Estimates, from a fitted model

Columns: ML-estimated band gap [eV]; ML-estimated Debye temperature Θ_D [kelvins]; ML-estimated static dielectric constant; ML-estimated formation enthalpy [eV/atom]; ML-estimated melting temperature T_m [K]
Ga1.8In0.2CuS3.5 = 2.2, 319, 9, -0.81, 1338
Ca0.8Sr0.2S = 4.3, 402, 10, -2.47, 2463
HoEu2P4Zn4Sb = 0.73, 278, 19, -0.93, 1538
La0.75InB0.25O3 = 3.9, 388, 19, -2.75, 1951
HCrTe2O6 = 2.7, 310, 13, -1.42, 1124
Dy2ZrS5 = 1.6, 317, 25, -2.13, 1846
Ca1 Co3 O12 Sn4 = 2.6, 527, 16, -1.90, 1838
Ge2 Te3 = 1.0, 149, 19, -0.12, 686